Estimated by a model fitted to DFT

Antisite N on the Al sublattice next to vanadium in an interstitial position in wurtzite AlN was studied in estimated HSE06 (remark: shallow levels aren't counted), where its (+2/+1) CTL above the VBM equals 1.79 eV.
Within estimated HSE06, Br on C's site next to Mg on C's site in C (Fd-3m) is found to have an E_bind (Br_C^{+2} + Mg_C^{0} ⇌ (Br_C-Mg_C)^{+2}, positive = bound) of 4.77 eV.
Within ML-predicted HSE06, a native C interstitial next to vanadium in an interstitial position in 4H-SiC is found to have an E_bind (C_i^{0} + vanadium_i^{+1} ⇌ (C_i-vanadium_i)^{+1}, positive = bound) of 3.11 eV.
Cl in an interstitial position next to Co in an interstitial position in diamond cubic Si was studied in surrogate HSE06, where its E_bind (neutral defects, positive = bound) equals 0.93 eV.
Within ML-r²SCAN, interstitial Pt diffusion in MgO (Fm-3m, cubic) (rock-salt, net charge 0) is found to have a migration barrier of 0.69 eV.
Si migration by the interstitial mechanism in HfZrO4 (Pc) (ordered ferroelectric, charge +2) was studied in estimated r²SCAN, where its migration barrier equals 1.61 eV.
Within surrogate HSE06, As substituting for O next to F in an interstitial position in HfO2 (Pca21, orthorhombic) is found to have an E_bind (As_O^{+5} + F_i^{-1} ⇌ (As_O-F_i)^{+4}, positive = bound) of 2.24 eV.
Within ML-estimated HSE06, Al substituting for In next to Re substituting for In in zinc-blende InP is found to have an E_bind (Al_In^{0} + Re_In^{0} ⇌ (Al_In-Re_In)^{0}, positive = bound) of -0.03 eV.